Estimates from a network trained on simulations for known or invented materials:

Crystal  Symmetry  System  Functional  Result
Ag₃TmC₂BrO₇  P-1, no. 2  at 300 K  ML-r2SCAN+rVV10  isotopically pure lattice thermal conductivity 1.0 W/(m K)
Mg15Ag6BiSb13  P21/c  temperature: 300  ML-r2SCAN+D4  mean lattice thermal conductivity with one isotope of each element at 300 K by the Boltzmann equation in r2SCAN 0.5 W/(m K)
Sn₂IF₃  C222₁, no. 20  at 300 K  ML-r²SCAN  isotopically pure lattice thermal conductivity 0.6 W/(m K)
NbAsO₂N₂  I4₁md, no. 109  temperature: 300  ML-r²SCAN  mean lattice thermal conductivity with one isotope of each element at 300 K by the Boltzmann equation in r2SCAN 13 W/(m K)
ordered HgGe₀.₅Sn₀.₅P₂  I-4, no. 82  -  ML-r²SCAN  mean lattice thermal conductivity with one isotope of each element at 300 K by the Boltzmann equation in r2SCAN 2.1 W/(m K)
FeCa₂N₂  C2/m, no. 12  temperature: 300  ML-r²SCAN  mean lattice thermal conductivity with one isotope of each element at 300 K by the Boltzmann equation in r2SCAN 10 W/(m K)
CsCdBTe3  C2/c  temperature: 300  ML-r²SCAN  mean lattice thermal conductivity with one isotope of each element at 300 K by the Boltzmann equation in r2SCAN 0.4 W/(m K)
YSr₂SbO₆  F-43m, no. 216  -  ML-r²SCAN  mean lattice thermal conductivity with one isotope of each element at 300 K by the Boltzmann equation in r2SCAN 2.3 W/(m K)